These calculated values have been blurred a little, so none is exact.

When an interstitial fluorine atom at the interface of In<sub>0.5</sub>Ga<sub>0.5</sub>P grown on (001)-oriented GaAs (0.78 x 10^14 cm^-2) is treated with approximate r²SCAN, the segregation energy from bulk GaAs is -0.35 eV.
Based on approximate HSE06, the barrier to long-range migration in three dimensions for vacancy-assisted diffusion of substitutional Ca on Al sites in zinc-blende aluminum arsenide (net charge -4) (remark: The guest and the vacancy have formal charges of one sign, so they may repel, and be kept together only by the definition; In r2SCAN a form with the empty site further from the guest, or the host further rearranged, lies up to 0.1 eV below the lowest compact form; The r2SCAN search in 216 sites also met a path whose top is at only about 1.5 eV) is estimated at 1.8 eV.
Approximate r²SCAN energy barrier for migration within the (1 0 0) plane for Co<sub>i</sub> diffusion in monoclinic zirconium dioxide (triply positive, unpaired electrons: 2) (remark: If the spin changes on the way, to 4 unpaired electrons, the barrier in r2SCAN could be as low as 2.93 eV): about 3.34 eV.
For the φ<sub>Bp</sub> of I4<sub>1</sub>/amd WB(001)/Fm-3m AgBr(100) (remark: this method failed a lab check: a barrier's change between two metals on one substrate), approximate r2SCAN+rVV10 with HSE06 band edges yields about 0.8 eV.
The approximate r²SCAN number for the (1+/0) charge transition level above the VBM of a vacancy of W next to interstitial H in 2H-WSe2 (P63/mmc) is about -0.4 eV.
What does approximate r²SCAN give for the energy of vacancy formation of vacancy-assisted diffusion of substitutional vanadium on Ta sites in bcc tantalum metal? 2.8 eV.
The entry for Ti on Hf's site next to a vacancy of O in monoclinic HfO2 (P21/c) records the approximate PBE0 (1+/0) charge transition level above the VBM as 4.7 eV.
Based on approximate r2SCAN (VASP, relaxed, spin orbit: False), the segregation energy with respect to a bulk site for Sb_Si in the film at the a-Ti<sub>0.62</sub>Si<sub>0.38</sub>/Si interface (sample 2, site 8, neighbors: 8 Ti, 1 Si) is estimated at about 0.2 eV.
In this work, the upper bound to the energy barrier for migration in three dimensions for Ga<sub>i</sub> diffusion in ordered ferroelectric HZO (triply positive) at the approximate r²SCAN level is about 3.47 eV.
